Formula & Functional & Remark & Result \\
\hline
Ge$_{0.6}$B$_{0.4}$O$_{1.8}$/SiGe$_3$ heterojunction & ML-r2SCAN with hybrid band edges & a learned potential made the glass; this method failed a lab check & CBO (Ge$_{0.6}$B$_{0.4}$O$_{1.8}$ minus SiGe$_3$) 2.1 eV \\
Sc$_{0.6}$Si$_{0.4}$O$_{1.46}$N$_{0.16}$/4H-SiC heterojunction & ML-r2SCAN with hybrid band edges & a learned potential made the glass; this method failed a lab check & CBO (Sc$_{0.6}$Si$_{0.4}$O$_{1.46}$N$_{0.16}$ minus 4H-SiC) 1.4 eV \\
La$_2$O$_3$/InAlAs$_2$ heterojunction & ML-r2SCAN with hybrid band edges & a learned potential made the glass; this method failed a lab check & CBO (La$_2$O$_3$ minus InAlAs$_2$) 1.8 eV \\
amorphous Be2Y2O5 on monolayer MoS2 & ML-r2SCAN with hybrid band edges & a learned potential made the glass; this method failed a lab check & CBO (Be$_2$Y$_2$O$_5$ minus MoS$_2$) 3.7 eV \\
Hf$_x$Si$_{1-x}$O$_2$ (x = 0.8)/Ge$_7$Sn heterojunction & ML-r2SCAN with hybrid band edges & a learned potential made the glass; this method failed a lab check & CBO (Hf$_{0.8}$Si$_{0.2}$O$_2$ minus Ge$_7$Sn) 3.3 eV \\
La$_{0.8}$Y$_{0.2}$O$_{1.5}$/GaN heterojunction & ML-r2SCAN with hybrid band edges & a learned potential made the glass; this method failed a lab check & CBO (La$_{0.8}$Y$_{0.2}$O$_{1.5}$ minus GaN) 1.7 eV \\
B$_{0.8}$Ti$_{0.2}$O$_{1.16}$N$_{0.29}$/Ga$_2$AsP heterojunction & ML-r2SCAN with hybrid band edges & a learned potential made the glass; this method failed a lab check & CBO (B$_{0.8}$Ti$_{0.2}$O$_{1.16}$N$_{0.29}$ minus Ga$_2$AsP) 1.6 eV \\
Si$_{0.7}$Mg$_{0.3}$O$_{1.7}$/GaSb heterojunction & ML-r2SCAN with hybrid band edges & a learned potential made the glass; this method failed a lab check & CBO (Si$_{0.7}$Mg$_{0.3}$O$_{1.7}$ minus GaSb) 3.4 eV \\